ML estimates for materials that may not exist (not first-principles results):

Formula; Space group; System; Functional; Remark; Result
In0.1875Al0.625Ga0.1875Sb/ZnxCd1−xTe (x = 0.8125) heterostructure, (001) orientation, at the in-plane lattice constant of In0.75Al0.25As; -; -; ML-HSE06 with spin–orbit coupling; this method failed a lab check; hole barrier from the first layer into the second 0.6 eV
Y2Ni3Ge5; Ibam; (101) surface; ML-RPBE; -; adsorption energy of H by RPBE -0.1 eV
amorphous Al0.8Zr0.2O1.6 in contact with single-layer MoTe2; -; -; ML-r2SCAN with hybrid band edges; "a learned potential made the glass; this method failed a lab check"; electron barrier 1.7 eV
amorphous Al2O3 with a crystalline MoZnN2 overlayer, with 7 O/nm² at the interface; -; -; ML-r²SCAN; "a learned potential made the glass; this method failed a lab check"; effective work function 5.8 eV
Ta2CuGa3; P63/mmc; -; ML-r²SCAN; -; phonon-limited resistivity at 300 K 29 μΩ cm
α-Cr; -; isolated Sn solute atom; ML-r²SCAN; -; heat of solution from its element 1.1 eV
orthorhombic Cu1 Nd2 Rh2 (1 1 2) surface; Immm; -; ML-r²SCAN; -; work function 3.3 eV
hexagonal Ru; P63/mmc; isolated Ca solute atom; ML-r²SCAN; -; heat of solution from its element 2.9 eV
single-layer MoSSe (Se side down)/Au(111); -; -; ML-r2SCAN+rVV10 with HSE06 band edges; this method failed a lab check; electron barrier 0.9 eV
tetragonal Al1 Cd2 Na1 S4; I-42m; -; ML-GW (G0W0 from r2SCAN); -; estimated band gap 3.6 eV
amorphous SiO2/HfO2 with an oxide layer of 50% Al and 50% Zr; -; -; ML-r²SCAN; "a learned potential made the glass; this method failed a lab check; the HfO2 is largely crystalline"; threshold shift 0.04 V
AlxGa1−xP (x = 0.5)/GaAs1−xPx (x = 0.9375) heterostructure, (001) orientation, at the in-plane lattice constant of GaP; -; -; ML-HSE06 with spin–orbit coupling; this method failed a lab check; electron barrier from the first layer into the second 0.3 eV